Machine-learning estimates for real and hypothetical materials (not first-principles results).

formula, method, remark, energy of formation per atom [eV atom⁻¹]
amorphous As45Ge8Se37Te10, ML-r2SCAN+D3, a learned potential made the glass, 0.0
amorphous Ge9Si8Ga4Te79, ML-r2SCAN+D3, a learned potential made the glass, 0.0
amorphous 56.2Al2O3-23.4SiO2-20.3TiO2 (mol%), ML-DFT-r2SCAN, a learned potential made the glass, -3.1
amorphous 43.9La2O3-56.1SiO2 (mol%), ML-DFT-r2SCAN, a learned potential made the glass, -3.4
amorphous Ge33Sb21Ga9S37, ML-r2SCAN+D3, a learned potential made the glass, -0.2
amorphous GeO1.106N0.596, ML-DFT-r2SCAN, a learned potential made the glass, -1.5
amorphous 96.9GeO2-3.1Al2O3 (mol%), ML-DFT-r2SCAN, a learned potential made the glass, -2.1
amorphous As17Si4Se79, ML-r2SCAN+D3, a learned potential made the glass, 0.0
amorphous Ge18Sb18Si17Te42Se5, ML-r2SCAN+D3, a learned potential made the glass, 0.0
amorphous Si36Te46Se18, ML-r2SCAN+D3, a learned potential made the glass, -0.1
amorphous Ge26Ga10Si6Se58, ML-r2SCAN+D3, a learned potential made the glass, -0.3
amorphous 72Al2O3-28Sc2O3 (mol%), ML-DFT-r2SCAN, a learned potential made the glass, -3.3
amorphous Si75La16Al9 oxynitride with 15% N, ML-DFT-r2SCAN, a learned potential made the glass, -2.7
amorphous As47Ge19Te26Se8, ML-r2SCAN+D3, a learned potential made the glass, 0.1
amorphous Si12Se63Te25, ML-r2SCAN+D3, a learned potential made the glass, -0.1
amorphous Ge18As32Te50, ML-r2SCAN+D3, a learned potential made the glass, 0.1
amorphous Ge25S75, ML-r2SCAN+D3, a learned potential made the glass, -0.2
amorphous 51.4Al2O3-28.6La2O3-10.5Ta2O5-9.5GeO2 (mol%), ML-DFT-r2SCAN, a learned potential made the glass, -3.3
amorphous La57Si43 oxynitride with 24% N, ML-DFT-r2SCAN, a learned potential made the glass, -2.9
amorphous As33Se58Si9, ML-r2SCAN+D3, a learned potential made the glass, -0.1
amorphous Si59Al35Y6 oxynitride with 24% N, ML-DFT-r2SCAN, a learned potential made the glass, -2.5
amorphous Ge52Se41S7, ML-r2SCAN+D3, a learned potential made the glass, -0.1
amorphous 63SiO2-21.2Al2O3-15.8MgO (mol%), ML-DFT-r2SCAN, a learned potential made the glass, -3.0
amorphous Ge30As31Sb10Te29, ML-r2SCAN+D3, a learned potential made the glass, 0.1
amorphous As12S84Se4, ML-r2SCAN+D3, a learned potential made the glass, 0.0
amorphous As25Ge23Si14S35Se3, ML-r2SCAN+D3, a learned potential made the glass, -0.2
amorphous As41Ge13Sb10Se36, ML-r2SCAN+D3, a learned potential made the glass, 0.0
amorphous Ge12As7Ga9Se60S12, ML-r2SCAN+D3, a learned potential made the glass, -0.2
amorphous 56.1SiO2-22.3La2O3-21.6Sc2O3 (mol%), ML-DFT-r2SCAN, a learned potential made the glass, -3.4
amorphous As38Te13Se49, ML-r2SCAN+D3, a learned potential made the glass, 0.0
amorphous Sr35Ga33Al32 oxide, ML-DFT-r2SCAN, a learned potential made the glass, -2.9
amorphous 38.3Ta2O5-28.3Al2O3-33.3SiO2 (mol%), ML-DFT-r2SCAN, a learned potential made the glass, -3.0